Machine-learning estimates, not calculations

[ML-predicted r²SCAN+rVV10] Cmc21 K2Se3(010) on Fdd2 Ag2O3(010): work of separation (WoS) = 1.68 J/m2
[ML-predicted r²SCAN+rVV10] Pm-3m MgAu(110) on I4/mcm Zr2Si(211): work of separation (WoS) = 2.44 J/m2